These calculated values have been blurred a little, so none is exact

formula & space group & case & theory & remark & result \\
\hline
polar orthorhombic HfO2 & - & C_O-La_Hf pair & approximate HSE06 & - & binding energy (positive if they attract) (C_O(-1) + La_Hf(-1) → C_O–La_Hf(-2)) 0.41 eV \\
wurtzite AlN & P63mc & nearest-neighbor pair of a N atom at an interstitial site and Ga in place of one Al atom & approximate HSE06 & - & complex binding energy with E_F at mid-gap 0.03 eV \\
β-Ga2O3 & C2/m & extra, interstitial Ga atom beside substitutional C on the O sublattice & approximate HSE06 & C_O–Ga_i(+6) may not be converged & stabilization energy of the pair in C_O(+3) + Ga_i(+3) → C_O–Ga_i(+6) -1.43 eV \\
wurtzite GaN & P63mc & S_N-S_N pair & approximate HSE06 & - & binding energy (attraction positive) for S_N(+1) + S_N(+1) → S_N–S_N(+2) -0.31 eV \\
4H-SiC & P63mc & B_C-B_C pair & approximate HSE06 & - & complex binding energy for total charge -2 -0.37 eV \\
α-quartz SiO2 & - & Si vacancy directly beside P on the Si sublattice & approximate HSE06 & P_Si–v_Si(-1) has rearranged away from the named sites; the host may rearrange around P_Si–v_Si(-1) & binding energy when E_F lies at mid-gap 2.43 eV \\
zinc-blende InP & - & O substituting for P next to one O atom in place of a host P atom & approximate HSE06 & - & fixed-charge binding energy for O_P(0) + O_P(0) → O_P–O_P(0) 0.7 eV \\
2H-WSe2 & P63/mmc & complex of a V_Se vacancy and a missing W atom & approximate HSE06 & - & charge-neutral pair binding energy 2.31 eV \\
HfSiO4 & I41/amd & silicon replacing a hafnium atom paired with titanium in place of one hafnium atom & approximate HSE06 & the host may rearrange around Si_Hf–Ti_Hf(+2); the host may rearrange around Si_Hf(+2) & complex binding energy, Si_Hf(+2) + Ti_Hf(0) → Si_Hf–Ti_Hf(+2) 0.48 eV \\